Machine-learning estimates, not calculations

Formula; System; Theory; Fermi-level-dependent binding energy at mid-gap [eV]
m-HfO2; first-neighbour pair formed by F occupying one O site and an interstitial Cu atom; ML-predicted HSE06; -0.09